# Machine-learning estimates for possibly hypothetical materials

With ML-r2SCAN+rVV10, we obtain for Ag4I2BrCl (space group I-42m) an electron effective mass m* of 0.247 m_e.
With ML-r²SCAN, we obtain for ScMg2In3 (space group P-1) a Drude plasma frequency of 4.44 eV.
Calculations on the V_{Si} defect in hexagonal GeSi6C7 (space group P6_3) (at the defect's most favorable μ limit) with ML-r2SCAN with HSE06 band edges (remark: further charges may be stable) yield a defect formation energy with EF halfway between the VBM and CBM of 6.25 eV.
With ML-r2SCAN+rVV10, we obtain for amorphous Al37H63 at 2.133 g/cm³ (remark: a learned potential made the glass) an elastic modulus of 111 GPa.
With an ML model of the study of a defect (r2SCAN, against HSE06's band edges), we obtain for the Cs_{Cl} defect in triclinic Pd8Se3Cl8O (space group P1) (remark: further charges may be stable) a mid-gap defect formation energy in the most favourable chemical-potential limit of 2.44 eV.
With ML-r²SCAN, we obtain for an orthorhombic CsGeB3O7(110) slab (space group Pna2_1) a surface formation energy of 0.62 J/m2.
With ML-r2SCAN+rVV10, we obtain for Cu(111) [Fm-3m] covered by RbLaO2(0001) [R-3m] (remark: this method failed a lab check) an ideal work of separation (W_sep) of 0.43 J/m2.
With ML-r2SCAN+rVV10 with HSE06 band edges, we obtain for CdGeAs2(101) [I-42d] covered by PbS(100) [Fm-3m], coincidence cell 2 a band offset VBM(PbS) − VBM(CdGeAs2) of -0.01 eV.
Calculations on non-crystalline Ge48Te52 with an ML model of a learned potential yield a mass density (ρ) of 5.45 g/cm³.
Calculations on (Bi,Mo)Ox-inserted amorphous SiO2/HfO2 (inserted cations: 75% Bi, 25% Mo) with ML-r²SCAN (remark: a learned potential made the glass; this method failed a lab check; the HfO2 is largely crystalline) yield a Vt shift of -0.588 V.
Calculations on non-crystalline Se20Te56Ti24 with ML-r2SCAN with HSE06's shift (remark: a learned potential made the glass; this method failed a lab check) yield an estimated band gap energy by the Tauc method of 0.97 eV.
Calculations on manganese dissolved at low concentration in hexagonal Zr (zirconium) (space group P6_3/mmc) with ML-r²SCAN yield an E_sol relative to the pure solute element of 0.36 eV.
With ML-r2SCAN+rVV10 with HSE06 band edges, we obtain for SnSe(100) [Pnma] covered by SrS(100) [Fm-3m], coincidence cell 2 a band offset VBM(SrS) − VBM(SnSe) of -1.15 eV.
Calculations on orthorhombic Zr10RhCN7 (space group Cmcm) with ML-r²SCAN yield a ħω_p (r²SCAN) of 3.43 eV.
Calculations on amorphous Mg85Si15 oxide with ML-r²SCAN (remark: a learned potential made the glass) yield a zero-frequency dielectric constant of 9.3.
Calculations on Te on Si's site in Mg2SiTe3 (space group Cc) with ML-r2SCAN+rVV10 with HSE06 band edges (remark: further charges may be stable) yield a charge-state transition level (0/-) referenced to the VBM of 1.27 eV.